Predictions of a model fitted to DFT for known or invented materials

crystal & functional & remark & electron injection barrier [eV] \\
\hline
TbAs (100)/trigonal Si3N4 (10-10) & ML-r²SCAN+rVV10 with HSE06 band edges & this method failed a lab check; 4f levels left out & 4.0 \\
Ga (111)/HfO2 (001) [Pbca] & ML-r²SCAN+rVV10 with HSE06 band edges & this method failed a lab check & 1.3 \\
C2/m TaSb2(001) on R-3m KBiS2(10-14) & ML-r²SCAN+rVV10 with HSE06 band edges & this method failed a lab check & -0.2 \\
Mo3Ge (100)/Sr3SiO (100) & ML-r²SCAN+rVV10 with HSE06 band edges & this method failed a lab check & 0.6 \\
PtSn (10-10)/LuTaO4 (010) & ML-r²SCAN+rVV10 with HSE06 band edges & this method failed a lab check & 1.0 \\
Pm-3m VTc(100) on P-4m2 CdZnTe2(100) [zincblende (110)] & ML-r²SCAN+rVV10 with HSE06 band edges & this method failed a lab check & 0.5 \\
Au (100)/Sm2O2Se (01-11) & ML-r²SCAN+rVV10 with HSE06 band edges & this method failed a lab check; 4f levels left out & 1.7 \\
Ti5Al2C3 (0001)/SrH2 (001) & ML-r²SCAN+rVV10 with HSE06 band edges & this method failed a lab check & 0.6 \\
Rh (100)/CrN (100) & ML-r²SCAN+rVV10 with HSE06 band edges & this method failed a lab check & 0.4 \\
Co2FeAl (100)/SrZn2P2 (10-11) & ML-r²SCAN+rVV10 with HSE06 band edges & this method failed a lab check & 0.4 \\
PtSn (10-10)/hexagonal GaN (11-20), fit 3 & ML-r²SCAN+rVV10 with HSE06 band edges & this method failed a lab check & 1.2 \\
TaB (010)/MoO3 (100) & ML-r²SCAN+rVV10 with HSE06 band edges & this method failed a lab check & 0.2 \\
Pt (110)/YNiSb (110) & ML-r²SCAN+rVV10 with HSE06 band edges & this method failed a lab check & 0.2 \\
Pm-3m ScPd3(110) on Fm-3m Rb2O(110) & ML-r²SCAN+rVV10 with HSE06 band edges & this method failed a lab check & 0.5 \\
Fm-3m Ca(100) on I4/m Ga2Te5(101) & ML-r²SCAN+rVV10 with HSE06 band edges & this method failed a lab check & 0.3 \\
Bi (0001)/SrTiO3 (100) & ML-r²SCAN+rVV10 with HSE06 band edges & this method failed a lab check & 0.7 \\
Pnnm CrB4(101) on P63/m Si3N4(10-10) & ML-r²SCAN+rVV10 with HSE06 band edges & this method failed a lab check & 3.6 \\
Cd (0001)/KLaTe2 (0001) & ML-r²SCAN+rVV10 with HSE06 band edges & this method failed a lab check & 1.6 \\
Fm-3m ZrN(100) on F-43m InSb(110) & ML-r²SCAN+rVV10 with HSE06 band edges & this method failed a lab check & 0.0 \\
ThNi2 (0001)/BaAgP (0001) & ML-r²SCAN+rVV10 with HSE06 band edges & this method failed a lab check & 0.9 \\
Fm-3m Cu(110) on R-3m CuCrO2(11-20) & ML-r²SCAN+rVV10 with HSE06 band edges & this method failed a lab check & 1.7 \\
TiGa3 (001)/MgAl2O4 (100), fit 2 & ML-r²SCAN+rVV10 with HSE06 band edges & this method failed a lab check & 3.0 \\
P63/mmc Ti(10-11) on Fm-3m CaF2(111) & ML-r²SCAN+rVV10 with HSE06 band edges & this method failed a lab check & 2.1 \\
LaRu2 (111)/ZrSe3 (001) & ML-r²SCAN+rVV10 with HSE06 band edges & this method failed a lab check & 0.1 \\